Learned estimates of DFT results for real and hypothetical materials

1. Y2Ge2O7 [Fd-3m], Sc on Y's site: an ML model of the study of a defect (r2SCAN, against HSE06's band edges) (remark: further charges may be stable) E_f(defect) at EF = (EV + EC)/2 for the most favorable chemical potentials 0.05 eV
2. Sc2(CO3)3 (scandium(III) carbonate) [I2_13], Na_i center, in the growth that favours it most: ML-r2SCAN with HSE06 band edges (remark: further charges may be stable) E_form (EF at midgap) 0.41 eV
3. Sc1 Se3 Y1 [C2/m], H_i center, in the growth that favours it most: ML-r2SCAN+rVV10 with HSE06 band edges (remark: further charges may be stable) E_form (EF at midgap) 1.26 eV
4. Cu2CdGeTe2Se2 [C2], Co on Cu's site, in the growth that favours it most: ML-r2SCAN+rVV10 with HSE06 band edges (remark: further charges may be stable) E_form (EF at midgap) 0.62 eV
5. Ga2 Mg1 N4 Si1 [I-42m], Ca_i center, in the growth that favours it most: ML-r2SCAN with HSE06 band edges (remark: further charges may be stable) E_form (EF at midgap) 5.67 eV
6. Cd4Al6TeO16 [P63], O vacancy, in the growth that favours it most: ML-r2SCAN with HSE06 band edges (remark: further charges may be stable) E_form (EF at midgap) 1.81 eV
7. Cd2 Mg1 Se4 Zn1 [I-4], Sb_Zn center: an ML model of the study of a defect (r2SCAN+rVV10, against HSE06's band edges, with one trapped carrier's self-interaction removed) (remark: further charges may be stable) E_f(defect) at EF = (EV + EC)/2 for the most favorable chemical potentials 1.00 eV
8. Bi2 O5 Pd1 [Cmc2_1], V_Bi center, in the growth that favours it most: ML-r2SCAN with HSE06 band edges (remark: further charges may be stable) E_form (EF at midgap) 3.16 eV
9. In1 Lu3 O6 [R-3], V_O center, in the growth that favours it most: ML-r2SCAN with HSE06 band edges (remark: further charges may be stable) E_form (EF at midgap) 1.90 eV
10. Cr1 Se3 Y1 [P2_1/m], V_Se center, in the growth that favours it most: ML-r2SCAN+rVV10 with HSE06 band edges (remark: further charges may be stable) E_form (EF at midgap) 1.71 eV
11. Ga1 Lu5 S9 [P-1], Mn_Ga center, in the growth that favours it most: ML-r2SCAN with HSE06 band edges (remark: further charges may be stable) E_form (EF at midgap) 0.56 eV
12. Cr1 O6 Po1 Sr1 [P312], V_O center, in the growth that favours it most: ML-r2SCAN with HSE06 band edges (remark: further charges may be stable) E_form (EF at midgap) 0.50 eV
13. KAg(NO3)2 [P21/c], Ba on K's site: an ML model of the study of a defect (r2SCAN, against HSE06's band edges) (remark: further charges may be stable) E_f(defect) at EF = (EV + EC)/2 for the most favorable chemical potentials 1.01 eV
14. TiSnO4 [Cm], Al on Sn's site, in the growth that favours it most: ML-r2SCAN with HSE06 band edges (remark: further charges may be stable) E_form (EF at midgap) 0.46 eV
15. Al3 Ga1 Sb4 [I-42m], B_i center: an ML model of the study of a defect (r2SCAN+rVV10, against HSE06's band edges) (remark: further charges may be stable) E_f(defect) at EF = (EV + EC)/2 for the most favorable chemical potentials 3.69 eV
16. O4 Rb2 Sr1 Zn2 [C2/m], V_O center, in the growth that favours it most: ML-r2SCAN with HSE06 band edges (remark: further charges may be stable) E_form (EF at midgap) 0.76 eV
17. InGa2P3 [Cc], Mg on In's site: an ML model of the study of a defect (r2SCAN+rVV10, against HSE06's band edges) (remark: further charges may be stable) E_f(defect) at EF = (EV + EC)/2 for the most favorable chemical potentials 0.23 eV
18. Sb2AsS2 [C2/m], interstitial H: an ML model of the study of a defect (r2SCAN+rVV10, against HSE06's band edges) (remark: further charges may be stable) E_f(defect) at EF = (EV + EC)/2 for the most favorable chemical potentials 1.27 eV
19. O16 Pd7 Si1 [P1], Br_i center: an ML model of the study of a defect (r2SCAN, against HSE06's band edges) (remark: further charges may be stable) E_f(defect) at EF = (EV + EC)/2 for the most favorable chemical potentials 4.93 eV
20. CaC2 [I4/mmm], P on C's site, in the growth that favours it most: ML-r2SCAN with HSE06 band edges (remark: further charges may be stable) E_form (EF at midgap) 1.12 eV
21. Al1 Ca1 O1 P1 [Pmc2_1], C_i center: an ML model of the study of a defect (r2SCAN, against HSE06's band edges) (remark: further charges may be stable) E_f(defect) at EF = (EV + EC)/2 for the most favorable chemical potentials 3.58 eV
22. stannite-type Cu2CdGeTe4, Sb_Te center, in the growth that favours it most: ML-r2SCAN+rVV10 with HSE06 band edges (remark: further charges may be stable) E_form (EF at midgap) 0.89 eV
23. Mg3 Se4 [P-42_1m], As_Se center: an ML model of the study of a defect (r2SCAN+rVV10, against HSE06's band edges, with one trapped carrier's self-interaction removed) (remark: further charges may be stable) E_f(defect) at EF = (EV + EC)/2 for the most favorable chemical potentials 1.46 eV
24. Ge1 Li2 Se3 [Cc], V_Se center, in the growth that favours it most: ML-r2SCAN with HSE06 band edges (remark: further charges may be stable) E_form (EF at midgap) 1.16 eV
25. CuGaTe2 [I-42d], Te vacancy, in the growth that favours it most: ML-r2SCAN+rVV10 with HSE06 band edges (remark: further charges may be stable) E_form (EF at midgap) 2.20 eV
26. HgCdTeS [R3m], interstitial Na, in the growth that favours it most: ML-r2SCAN+rVV10 with HSE06 band edges (remark: further charges may be stable) E_form (EF at midgap) 0.52 eV
27. Mg1 O5 Sn2 [Cmcm], Sn_i center, in the growth that favours it most: ML-r2SCAN with HSE06 band edges (remark: further charges may be stable) E_form (EF at midgap) -1.27 eV
28. GaN (gallium(III) nitride) [P6_3mc], Mg_i center, in the growth that favours it most: ML-r2SCAN with HSE06 band edges (remark: further charges may be stable) E_form (EF at midgap) 2.96 eV
29. MgO (magnesia), H_i center: an ML model of the study of a defect (r2SCAN, against HSE06's band edges) (remark: further charges may be stable) E_f(defect) at EF = (EV + EC)/2 for the most favorable chemical potentials 2.67 eV
30. Ga3AlP4 [I-42m], O on P's site, in the growth that favours it most: ML-r2SCAN with HSE06 band edges (remark: further charges may be stable) E_form (EF at midgap) 3.20 eV
31. Ba2Si5N8 [Pmn21], C on N's site, in the growth that favours it most: ML-r2SCAN with HSE06 band edges (remark: further charges may be stable) E_form (EF at midgap) 1.14 eV
32. Ba1 O8 Te1 V2 [P2_1/c], H_i center, in the growth that favours it most: ML-r2SCAN with HSE06 band edges (remark: further charges may be stable) E_form (EF at midgap) 0.45 eV